Predictions of a model fitted to DFT for possibly hypothetical materials

[ML-DD-RSH-CAM] BaNbSbO6 (P-31c, No. 163), K_Ba (remark: further charges may be stable): ε(-/0) − Ev = 1.9 eV
[ML-r2SCAN with HSE06 band edges] CaAg2SiS4 (I222, No. 23), In_Si (remark: further charges may be stable): ε(-/0) − Ev = 0.0 eV
[ML-DD-RSH-CAM] CaY2ZrO6 (R3), C on O's site (remark: further charges may be stable): ε(-/0) − Ev = 4.5 eV
[ML-DD-RSH-CAM] Cs8MoAs14S4 (C2), S vacancy (remark: further charges may be stable): ε(-/0) − Ev = 1.9 eV
[ML-hybrid DFT (HSE06)] AgCuCdSiSe4 (P-1, No. 2), Cr_Cu (remark: further charges may be stable): ε(-/0) − Ev = 1.7 eV
[ML-DD-RSH-CAM] PbSe3 (P-421m, No. 113), Sb_Se (remark: further charges may be stable): ε(-/0) − Ev = 0.4 eV
[ML-r2SCAN with HSE06 band edges] Ba2LuNbO6 (Fm-3m), Ti on Nb's site (remark: further charges may be stable): ε(-/0) − Ev = 0.9 eV
[ML-r2SCAN with HSE06 band edges] HgRh2S4 (Fd-3m), Rh on Hg's site (remark: further charges may be stable): ε(-/0) − Ev = 1.1 eV
[ML-DD-RSH-CAM] Si3O4 (P42/mbc, No. 135), V_O (remark: further charges may be stable): ε(-/0) − Ev = 4.1 eV
[ML-DD-RSH-CAM] K2Au2SnS4 (P-1, No. 2), N_S (remark: further charges may be stable): ε(-/0) − Ev = 2.1 eV
[ML-r2SCAN with HSE06 band edges] AgScS2 (I-42d, No. 122), S_Sc (remark: further charges may be stable): ε(-/0) − Ev = 1.2 eV
[ML-hybrid DFT (HSE06)] SeO2 (Fdd2), Ca on Se's site (remark: further charges may be stable): ε(-/0) − Ev = 1.7 eV
[ML-r2SCAN+rVV10 with HSE06 band edges] K3BP2 (C2/c, No. 15), O_P (remark: further charges may be stable): ε(-/0) − Ev = 2.3 eV
[ML-hybrid DFT (HSE06)] Sr2O(CN2) (R-3m, No. 166), Mn_Sr (remark: further charges may be stable): ε(-/0) − Ev = 4.4 eV
[ML-r2SCAN with HSE06 band edges] Ba2Ge (Pnma), Ba vacancy (remark: further charges may be stable): ε(-/0) − Ev = 0.0 eV
[ML-r2SCAN+rVV10 with HSE06 band edges] AsP5 (Cm), Ge on P's site (remark: further charges may be stable): ε(-/0) − Ev = 0.0 eV
[ML-DD-RSH-CAM] Ag2In2Se3S (C2), Ni on In's site (remark: further charges may be stable): ε(-/0) − Ev = 0.4 eV
[ML-hybrid DFT (HSE06)] lithium hexathiohypodiphosphate (P-3m1, No. 164), F_S (remark: further charges may be stable): ε(-/0) − Ev = 1.7 eV
[ML-hybrid DFT (HSE06)] K2Ca6Ge4O15 (P2/c), Li on Ca's site (remark: further charges may be stable): ε(-/0) − Ev = 0.8 eV
[ML-DD-RSH-CAM] GeGa4P4S (R3m, No. 160), P_S (remark: further charges may be stable): ε(-/0) − Ev = 0.1 eV
[ML-DD-RSH-CAM] Cd3P2 (Ia-3), P vacancy (remark: further charges may be stable): ε(-/0) − Ev = 0.9 eV
[ML-r2SCAN+rVV10 with HSE06 band edges] copper vanadium telluride (P-43m, No. 215), N_Te (remark: further charges may be stable): ε(-/0) − Ev = 0.1 eV
[ML-r2SCAN with HSE06 band edges] Na2Nd2Cu(BO3)3 (Ima2, No. 46), Cl_O (remark: further charges may be stable; 4f levels left out): ε(-/0) − Ev = 2.6 eV